Learned estimates of DFT results for possibly hypothetical materials:

Calculations on Sr3CdGeO6 (P1, No. 1) (at 300 K) with ML-DFT (r2SCAN) yield an isotopically pure κ_ph of 2.3 W/(m K).
Calculations on the Sr2ZnN2 (001)/SnSe2 (0001) heterojunction with ML-r²SCAN+rVV10 with HSE06 band edges yield a VBM of Sr2ZnN2 relative to SnSe2 of 0.6 eV.
With ML-r²SCAN+D3, we obtain for a-Ge34Te11Se55 (at.%) (remark: a learned potential made the glass) an estimated E_g excluding tail states of 1.4 eV.
Calculations on the (001) surface of Ba2Zn5Ge3 (P4mm) with ML-r²SCAN+rVV10 yield a work function φ of 2.0 eV.
Calculations on K6LaP3 (R-3m, No. 166) (temperature: 300) with ML-DFT (r2SCAN) yield an average LTC at 300 K excluding isotope scattering, from r2SCAN Boltzmann transport calculations of 0.8 W/(m K).
With ML-DFT (r2SCAN), we obtain for the Ga3Al/a-SiO2 interface (remark: a learned potential made the glass; this method failed a lab check) a Φ_m,eff of 4.1 eV.
With ML-DFT (r2SCAN), we obtain for the (10-2) surface of AcNiNb (P21/c) a work function φ of 2.7 eV.
Calculations on V(110) on MgAl2O4(001) (spinel structure) with ML-r²SCAN+rVV10 with HSE06 band edges yield a barrier height Φ_Bn of 2.4 eV.
With ML-hybrid DFT (HSE06), we obtain for a tellurium antisite on the indium site (Te_In) in BaIn4Te7 (Pmn21, No. 31) (remark: further charges may be stable) a charge-state transition level (0/+1) referenced to the VBM of 0.6 eV.
Calculations on Ca2MgRh2Sn3 (Cm, No. 8) with ML-DFT (r2SCAN) yield a shear modulus μ of 35 GPa.
With ML-hybrid DFT (HSE06), we obtain for CaAg3Al2 (Cmmm, No. 65) an estimated band-gap energy of 0.0 eV.
Calculations on a-(Al2O3)0.462(Ta2O5)0.218(SiO2)0.319 with ML-hybrid DFT (HSE06) (remark: a learned potential made the glass) yield an estimated E_g including tail states of 5.0 eV.
Calculations on V (110)/Mg2SiO4 (100) with ML-r²SCAN+rVV10 with HSE06 band edges yield a barrier height Φ_Bn of 2.3 eV.
Calculations on Mn3RhN (P-4m2, No. 115) with ML-DFT (r2SCAN) yield an estimated band-gap energy of 0.0 eV.
Calculations on a (110) slab of Mo3Al2N (P4132, No. 213) with ML-DFT (r2SCAN) yield a surface energy per unit area of 2.1 J/m^2.
With ML-r²SCAN+rVV10 with HSE06 band edges, we obtain for Ag vacancy in AgInGeSe4 (I-4) (in the growth that favours it most) (remark: further charges may be stable) a formation energy with the Fermi level at midgap of 0.3 eV.
With ML-DD-RSH-CAM, we obtain for a bromine-for-selenium substitution (Br_Se) in BiRhSe (P213, No. 198) (remark: further charges may be stable) a charge-state transition level (0/+1) referenced to the VBM of 0.6 eV.
With ML-DFT (r2SCAN), we obtain for CaHf2ZnCu2O7 (Pmn21, No. 31) a formation energy per atom of -2.6 eV per atom.
Calculations on Ba2Ca4Hf9N6O15 (P4nc, No. 104) with ML-DFT (r2SCAN) yield a static dielectric constant κ of 30.
With ML-DFT (r2SCAN), we obtain for the interchange of one Ga atom and one Mo atom in MoGaB (Cmcm, No. 63) (charge: 0) a close anti-site pair energy of 3.7 eV.
With ML-r²SCAN+rVV10, we obtain for Mn2CrSe6 (C2/m) (remark: without LO-TO splitting) a highest Γ-point phonon frequency of 290 cm^-1.
With ML-r²SCAN with hybrid band edges, we obtain for a-Ta0.6Ge0.4O2.3 on top of GaAs (remark: a learned potential made the glass; this method failed a lab check) a CBM of Ta0.6Ge0.4O2.3 relative to GaAs of 1.4 eV.
With ML-DFT (r2SCAN), we obtain for CaGaAlSe4 (I-4) a formation energy per atom of -1.2 eV per atom.
Calculations on Pd5C3Bi (P-3) with ML-DFT (r2SCAN) yield a shear modulus μ of 36 GPa.